Machine-learning estimates, not calculations

Calculations on the Ni-Sb pair (Ni_Sc–Sb_Sc) in cubic Sc2O3 with ML-hybrid DFT (HSE06) yield a binding energy (positive if they attract) (Ni_Sc(-2) + Sb_Sc(-2) → Ni_Sc–Sb_Sc(-4)) of -0.12 eV.
With ML-hybrid DFT (HSE06), we obtain for the Si-vacancy pair (Si_Sn–V_Sn) in tetragonal rutile SnO2 (remark: shallow levels aren't counted) a transition level above valence band (0/-1) of 1.96 eV.
Calculations on Ca on Hf's site next to Ta on Hf's site in HfO2 in Pca21 with estimated hybrid DFT (HSE06) yield a binding energy (positive if they attract) (between neutral defects) of 3.7 eV.
Calculations on the Nb-C pair (Nb_Ga–C_i) in β-Ga2O3 with ML-hybrid DFT (HSE06) yield a binding energy (positive if they attract) (between neutral defects) of 0.76 eV.
Calculations on Y on Al's site next to interstitial Co in wurtzite AlN in P63mc with surrogate hybrid DFT (HSE06) (remark: shallow levels aren't counted) yield a transition level below conduction band (0/-1) of 0.5 eV.
Calculations on N interstitial migration in GeO2 in P42/mnm, no. 136 (rutile, triply positive) with ML-estimated DFT (r2SCAN) yield a migration barrier of 1.47 eV.
With ML-predicted hybrid DFT (HSE06), we obtain for the Ag-Cu pair (Ag_Si–Cu_i) in diamond cubic Si in Fd-3m, no. 227 a binding energy (positive if they attract) (Fermi level at the conduction band's bottom) of 1.25 eV.
Calculations on B on Si's site next to Nb on Si's site in alpha-quartz SiO2 in P3221 with ML-estimated hybrid DFT (HSE06) (remark: shallow levels aren't counted) yield a transition level above valence band (-1/-2) of 7.07 eV.
With ML-estimated DFT (r2SCAN), we obtain for N interstitial migration in ZnTe in F-43m, no. 216 (zinc-blende, triply negative) a migration barrier of 1.44 eV.
With ML-hybrid DFT (HSE06), we obtain for the Al-O pair (Al_Si–O_i) in β-Si3N4 (remark: shallow levels aren't counted) a transition level above valence band (+1/0) of 0.15 eV.
With ML-DFT (r2SCAN), we obtain for Mo interstitial migration in WSe2 in P63/mmc, no. 194 (bulk 2H, net charge 0) a migration barrier of 1.57 eV.
With ML-hybrid DFT (HSE06), we obtain for the Ti-K pair (Ti_Ga–K_i) in CuAu-type In0.5Ga0.5As (an ordered alloy) a binding energy (positive if they attract) (between neutral defects) of -0.23 eV.
With ML-estimated hybrid DFT (HSE06), we obtain for the Cu-vacancy pair (Cu_Ti–V_O) in rutile TiO2 in P42/mnm, no. 136 (remark: shallow levels aren't counted) a transition level above valence band (+1/0) of 1.16 eV.
Calculations on Br on O's site next to a vacancy of In in bixbyite In2O3 in Ia-3 with ML-predicted hybrid DFT (HSE06) yield a binding energy (positive if they attract) (Br_O(+1) + v_In(0) → Br_O–v_In(+1)) of 2.33 eV.
With ML-DFT (r2SCAN), we obtain for Hf interstitial migration in SiC in P63mc, no. 186 (4H, singly positive) a migration barrier of 2.19 eV.
With ML-hybrid DFT (HSE06), we obtain for Hf on Al's site next to Mn on Al's site in α-Al2O3 in R-3c (remark: shallow levels aren't counted) a transition level above valence band (0/-1) of 6.58 eV.
Calculations on the Si-Ti pair (Si_As–Ti_Ga) in ZB GaAs with ML-predicted hybrid DFT (HSE06) (remark: shallow levels aren't counted) yield a transition level above valence band (0/-1) of 1.15 eV.
Calculations on the Ag-C pair (Ag_Zn–C_O) in wurtzite ZnO in P63mc, no. 186 with estimated hybrid DFT (HSE06) yield a binding energy (positive if they attract) (Ag_Zn(-1) + C_O(0) → Ag_Zn–C_O(-1)) of 0.36 eV.
Calculations on Re migration by the interstitial mechanism in BeO in P63mc (wurtzite, charge +1) with ML-DFT (r2SCAN) yield a migration barrier of 1.75 eV.
With estimated hybrid DFT (HSE06), we obtain for the Nb-Na pair (Nb_Si–Na_i) in Si2N2O in Cmc21, no. 36 a binding energy (positive if they attract) (Fermi level at the conduction band's bottom) of 0.2 eV.
Calculations on B on Zr's site next to B on Zr's site in HfZrO4 in Pc (an ordered alloy) with ML-predicted hybrid DFT (HSE06) yield a binding energy (positive if they attract) (between neutral defects) of 1.33 eV.
With ML-predicted hybrid DFT (HSE06), we obtain for the Mn-N pair (Mn_i–N_i) in cubic diamond (C) (remark: shallow levels aren't counted) a transition level above valence band (+2/+1) of 0.77 eV.
Calculations on Ge-vacancy-assisted migration of Ge-site Br in Ge in Fd-3m, no. 227 (diamond-cubic, doubly positive) with estimated DFT (r2SCAN) yield a migration barrier of 1.57 eV.
Calculations on the Si-Ta pair (Si_Te–Ta_Cd) in zincblende CdTe in F-43m, no. 216 with estimated hybrid DFT (HSE06) (remark: shallow levels aren't counted) yield a transition level below conduction band (+1/-1) of 1.05 eV.
With ML-predicted hybrid DFT (HSE06), we obtain for the Ba-vacancy pair (Ba_In–V_Zn) in InGaZnO4 in P2/m, no. 10 (an ordered alloy) a binding energy (positive if they attract) (Ba_In(-1) + v_Zn(+1) → Ba_In–v_Zn(0)) of 1.29 eV.
With ML-estimated hybrid DFT (HSE06), we obtain for Li on Y's site next to interstitial Li in cubic Y2O3 in Ia-3 a binding energy (positive if they attract) (Li_Y(+1) + Li_i(+1) → Li_Y–Li_i(+2)) of 0.52 eV.
Calculations on the Al-Be pair (Al_Zn–Be_i) in zincblende ZnS in F-43m, no. 216 with ML-estimated hybrid DFT (HSE06) (remark: shallow levels aren't counted) yield a transition level above valence band (+3/+1) of 1.92 eV.
Calculations on the In-Si pair (In_B–Si_As) in c-BAs with ML-estimated hybrid DFT (HSE06) yield a binding energy (positive if they attract) (In_B(0) + Si_As(-1) → In_B–Si_As(-1)) of -0.03 eV.
Calculations on Ta on B's site next to interstitial F in h-BN in P63/mmc with ML-hybrid DFT (HSE06) (remark: shallow levels aren't counted) yield a transition level above valence band (0/-1) of 4.11 eV.
Calculations on Mn migration by the vacancy mechanism in TiSi2 in Fddd (C54, on Si's site, paired with a vacancy of Si) with ML-estimated DFT (r2SCAN) yield a migration barrier of 1.16 eV.
Calculations on F-vacancy-assisted migration of F-site S in CaF2 in Fm-3m, no. 225 (fluorite-type, doubly negative) with estimated hybrid DFT (HSE06) yield a migration barrier of 3.02 eV.
With ML-hybrid DFT (HSE06), we obtain for N on O's site next to Sc on La's site in hexagonal La2O3 in P-3m1 (remark: shallow levels aren't counted) a transition level above valence band (+4/+3) of 1.75 eV.